Surrogate-model predictions

crystal & functional & remark & work per unit area to separate the interface into two free surfaces [J m⁻²] \\
\hline
Pm-3m CoAl(100) on I-42d ZnCN2(100) & ML-predicted r2SCAN+rVV10 & this method failed a lab check: work of separation & 1.99 \\
film of D022 NbGa$_3$(101) on orthorhombic YAlO$_3$(110) & ML-predicted r2SCAN+rVV10 & this method failed a lab check: work of separation & 1.06 \\